# A fitted model's guesses for possibly hypothetical materials (not first-principles results)

With ML-r2SCAN+rVV10, we obtain for amorphous Zr$_{85}$N$_{15}$ (3.112 g/cc) (remark: a learned potential made the glass) a Young's modulus of 148 GPa.
Calculations on PbTm2Se4 (space group I41/amd) with ML-r2SCAN+rVV10 yield a hole mass of 0.6 m_e.
With ML-DFT-r2SCAN, we obtain for monoclinic Pd$_8$Sn$_2$Ni (space group No. 12) a plasma frequency of 4.3 eV.
With ML-DFT-r2SCAN, we obtain for the (112) surface of MgTi2Al2FeN4 (space group P4/mmm) a surface energy of 1.8 J/m2.
Calculations on amorphous Si$_{0.72}$Y$_{0.15}$Sr$_{0.13}$O$_{1.328}$N$_{0.311}$ with ML-DFT-r2SCAN (remark: a learned potential made the glass) yield an estimated gap with tail states of 3.8 eV.
Calculations on amorphous Al$_2$O$_3$ covered by Tc$_3$Cu, with 2 O/nm² at the interface with ML-DFT-r2SCAN (remark: a learned potential made the glass) yield a unrelaxed work of separation of 1.9 J/m².
Calculations on cubic Co$_3$Ru (space group No. 221) with ML-r2SCAN, quasi-harmonic to first order yield a mean linear thermal expansion at 300 K by r2SCAN of 11 10⁻⁶/K.
Calculations on the In$_{0.3125}$Ga$_{0.6875}$As$_{0.6875}$P$_{0.3125}$–AlP heterointerface, (001) orientation, at the in-plane lattice constant of GaAs with ML-HSE06 + spin-orbit coupling (remark: this method failed a lab check) yield an electron barrier from the first layer into the second of -0.2 eV.
Calculations on tetragonal Ca$_4$LaHf$_2$N$_4$ (space group No. 129) with ML-DFT-r2SCAN yield a bulk modulus of 69 GPa.
With ML-r2SCAN+rVV10 with HSE06 band edges, we obtain for hexagonal Sc$_2$O$_2$S(0001) with an orthorhombic NaAlF$_4$(010) overlayer a valence offset (film less substrate) of -4.4 eV.
With ML-r2SCAN+U+rVV10 and HSE06, we obtain for monoclinic K$_2$Ni(TeO$_3$)$_2$·4H$_2$O (space group No. 14) an electronic permittivity of 2.8.
Calculations on the (100) facet of tetragonal YSc$_2$Ga (space group No. 123) with ML-r2SCAN+rVV10 yield a surface energy of 1.3 J/m2.
Calculations on orthorhombic CaMgCu$_{10}$ (space group No. 47) with ML-DFT-r2SCAN yield a bulk modulus of 111 GPa.
Calculations on amorphous (Ta$_2$O$_5$)$_{0.504}$(TiO$_2$)$_{0.391}$(BaO)$_{0.105}$ with ML-DFT-r2SCAN (remark: a learned potential made the glass) yield a static dielectric constant of 21.
Calculations on La3TeI7 (space group P3m1) with ML-DFT-r2SCAN yield a mean electron mass of 1.7 m_e.
Calculations on hexagonal RaSnS$_3$ (space group No. 194) with ML-DFT-r2SCAN yield an electronic permittivity by r2SCAN of 6.4.
With ML-DFT-r2SCAN, we obtain for tetragonal Ca$_2$MgZn$_4$Sn$_3$ (space group No. 115) a plasma frequency of 3.8 eV.
Calculations on the (121) surface of Gd16V15TiO48 (space group P-1) with ML-DFT-r2SCAN yield a surface energy of 1.4 J/m2.
With ML-DFT-r2SCAN, we obtain for the (010) facet of orthorhombic Hf$_2$TiCo$_2$Si$_3$ (space group No. 63) an adsorption energy of S by r2SCAN of -2.9 eV.
With ML-DFT-r2SCAN, we obtain for ZrTiSn2O8 (space group I-4m2) a hole mass of 2.4 m_e.
With ML-DFT-r2SCAN, we obtain for the (113) facet of tetragonal In$_2$ZrGe (space group No. 129) a work function of 4.1 eV.
With ML-DFT-r2SCAN, we obtain for the (0 1 0) facet of ErSn2Se2I3 (space group Cmcm) a surface energy of 0.0 J/m2.
Calculations on Na3TeI (space group R3) with ML-DFT-r2SCAN yield a static permittivity of 7.
With ML-r2SCAN+rVV10 with HSE06 band edges, we obtain for triclinic Bi$_4$O$_7$(010) with a hexagonal Ti$_2$InN(0001) overlayer (remark: this method failed a lab check) an electron barrier of 0.7 eV.
Calculations on orthorhombic NaLi$_2$Ga$_2$O$_3$(AlO$_3$) (space group No. 36) with ML-r2SCAN+rVV10 yield a shear modulus of 42 GPa.
Calculations on tetragonal La$_5$Zn (space group No. 123) with ML-DFT-r2SCAN yield an energy of formation of -0.1 eV/atom.
Calculations on monolayer HfSe2 on Zn(10-10) with ML-r2SCAN+rVV10 yield a unrelaxed work of separation of 0.4 J/m².
Calculations on a Pd-for-Si substitution ($\mathrm{Pd_{Si}}$) in triclinic SrY$_2$Si$_3$O$_{10}$ (space group No. 2) with ML-DFT-HSE06 (remark: further charges may be stable) yield a transition level above valence band (0/-1) of 2.7 eV.
With ML-DFT-r2SCAN, we obtain for orthorhombic Ba$_3$SrSi$_4$ (space group No. 25) a shear modulus of 23 GPa.
With ML-r2SCAN+rVV10, we obtain for the (010) facet of orthorhombic MoO$_3$ (space group No. 63) (from the bulk band edges) an ionization energy of 8.2 eV.
Calculations on NbMn4 (space group Im-3m) with ML-DFT-r2SCAN yield a shear modulus of 57 GPa.
Calculations on the (310) facet of tetragonal SrLa$_2$Se$_4$ (space group No. 122) with ML-r2SCAN+rVV10 yield an ionization energy of 4.9 eV.